## amorphous Zn63Bi16Ta12As9 oxide
ML-r²SCAN+rVV10 results
remark: a learned potential made the glass
E_form: -1.8 eV per atom

## B1 KF(100) deposited on tetragonal SnO2(100)
ML-r²SCAN+rVV10 with HSE06 band edges results
VBM of KF relative to SnO2: 0.0 eV

## FrFe2Cl7 in P-1
ML-r²SCAN+U results
m_h: 10 m_e

## Ag3Zn6LuTe10 in P3m1
ML-DFT-r2SCAN results
compression modulus: 48 GPa

## NaCl-type NaI(100) deposited on hexagonal LiO(11-20)
ML-r²SCAN+rVV10 with HSE06 band edges results
VBM of NaI relative to LiO: 0.5 eV

## (21-37)-oriented Lu4N3S surface in R-3m
ML-DFT-r2SCAN results
workfunction: 2.6 eV

## monolayer PdS2 on Cu(100)
ML-r²SCAN+rVV10 results
work of separation without relaxation: 1.3 J m⁻²

## Na2BaO2 in I4_1/amd
ML-DFT-r2SCAN results
remark: without LO-TO splitting
highest Γ-point phonon frequency: 411 1/cm